Surrogate-model predictions

ML-estimated r²SCAN+rVV10 predicts that SiC(110) (F4̄3m) deposited on perovskite YScO₃(100) has a W_sep of 2.66 J/m².

ML-estimated r²SCAN+rVV10 gives L12 CuAu₃(100) deposited on cubic TaN(100) a W_sep of 2.21 J/m².

ML-estimated r²SCAN+rVV10 predicts that cubic ScPt₃(111) deposited on layered LiNbO₂(0001) (remark: this method failed a lab check: work of separation) has a W_sep of 1.54 J/m².

ML-estimated r²SCAN+rVV10 predicts that the CuZn(110)/MoN-terminated δ-MoN-structured MoN(112̄0) interface (remark: this method has passed no lab check, and failed one on pairs that react) has a W_sep of 2.63 J/m².

ML-estimated r²SCAN+rVV10 gives rhombohedral Al₂O₃(0001) deposited on cubic K₂SiF₆(111) a W_sep of 0.87 J/m².

ML-estimated r²SCAN+rVV10 gives P63/mmc Be(10-10) on P4/mmm NbRu(101) a W_sep of 4.95 J/m².

ML-estimated r²SCAN+rVV10 gives cubic Li₂Se(110) deposited on tetragonal MgSiAs₂(101) a W_sep of 0.64 J/m².

ML-estimated r²SCAN+rVV10 predicts that L12 HfIr₃(111) deposited on tetragonal ZrAl₃(001) has a W_sep of 4.72 J/m².